Learned estimates of DFT results

formula, space group, system, theory, remark, result
V(110) deposited on La2SiO5(100) (X1 oxyorthosilicate type), -, -, ML-r2SCAN+rVV10 with HSE06 band edges, -, Schottky barrier height for electrons 1.66 eV
Zn16Bi2Au2S19, P63/mmc, S-on-Bi antisite defect, ML-HSE06, further charges may be stable, charge-state transition level (0/-) referenced to the VBM 0.53 eV
Al(111) deposited on LaInO3(001) (orthorhombic perovskite type), -, -, ML-r2SCAN+rVV10, this method failed a lab check, interfacial work of separation 1.81 J m-2
amorphous Ta56Si31Y13 oxynitride with 20% N, -, -, ML-HSE06, a learned potential made the glass, estimated bandgap with tail states 3.74 eV
SrMo3Te3, P63/m, -, ML-r2SCAN+rVV10, without LO-TO splitting, ω_max(Γ) 259 1/cm
C6H24Ir2N4O2, P21/c, -, ML-r2SCAN+rVV10, -, conduction-band effective mass 9.5 m₀
amorphous Ge13Sb26Si11Se50, -, -, ML-r2SCAN+D3, a learned potential made the glass, per-atom formation energy -0.17 eV/atom
Pr7Zn11Ni6B10, Im-3m, -, ML-r2SCAN, -, room-temperature resistivity 86 micro-ohm cm
Ca4SiO2(131), Cmmm, -, ML-r2SCAN+rVV10, -, surface energy 0.83 J m-2
Ca8La4Ag15Rh2Au4, R3m, (11-20) surface, ML-r2SCAN, -, E_vac − EF 3.25 eV
W3Pd4Si4, Pm, -, ML-HSE06, -, estimated band gap 0.00 eV
Ni3PdSe8, C2/m, -, ML-r2SCAN+rVV10, -, Drude plasma frequency 3.42 eV
Al3Mo8O16, P63/mmc, -, ML-r2SCAN, -, rigidity modulus 73 GPa
a-TiSe (atomic ratio Ti:Se = 12:88), -, -, ML-r2SCAN, a learned potential made the glass, total dielectric constant (electronic + ionic) 10.5
Fm-3m Pt(100) on P63/mmc AuSn(0001), -, -, ML-r2SCAN+rVV10, this method failed a lab check, interfacial work of separation 3.34 J m-2
KLiPbO3, P21/m, -, ML-r2SCAN, -, total (electronic + ionic) dielectric constant 11.3